Surrogate-model predictions for known or invented materials.

1. amorphous 50.3ZrO2·22.7Li2O·27SiO2: ML-r²SCAN with HSE06's shift (remark: a learned potential made the glass; this method failed a lab check) estimated Tauc gap 5.4 eV
2. Al(110) (Fm-3m)/Cu2ZnGeTe4(001) (I-4) stack: ML-r²SCAN+rVV10 with HSE06 band edges (remark: this method failed a lab check) electron barrier 0.1 eV
3. CsH2AsO4 (space group P21): ML-DFT (r2SCAN) hole mass 16 m_e
4. amorphous Ge19As32Te26Se23: ML-r²SCAN+rVV10 (remark: a learned potential made the glass) density 4.9 g/cm³